Surrogate-model predictions

{"compound": "Ni3C(10-14)/SiC(100) (F-43m) junction", "method": "ML-estimated r2SCAN+rVV10", "remark": "this method failed a lab check: work of separation", "work of separation [J/m²]": 5.5}
{"compound": "PtO2(100)/CsH(100) junction", "method": "ML-estimated r2SCAN+rVV10", "work of separation [J/m²]": 1.5}
{"compound": "V3B4(001)/SrSn(001) junction", "method": "ML-estimated r2SCAN+rVV10", "work of separation [J/m²]": 2.1}
{"compound": "Pm-3m Pd3Sn(100) on P4/nmm ZrS(001)", "method": "ML-estimated r2SCAN+rVV10", "work of separation [J/m²]": 1.9}
{"compound": "Bi2In4S9(001)/SnO(001) junction", "method": "ML-estimated r2SCAN+rVV10", "work of separation [J/m²]": 0.4}
{"compound": "Al(111)/monoclinic HfZrO4(10-2) [ferroelectric hafnia (210)] junction", "method": "ML-estimated r2SCAN+rVV10", "remark": "this method failed a lab check: work of separation", "work of separation [J/m²]": 1.2}
{"compound": "HfC(100)/Nb2Se(100) junction", "method": "ML-estimated r2SCAN+rVV10", "work of separation [J/m²]": 2.2}
{"compound": "ZrIr3(100)/ZnAl2O4(100) junction", "method": "ML-estimated r2SCAN+rVV10", "remark": "this method failed a lab check: work of separation", "work of separation [J/m²]": 3.1}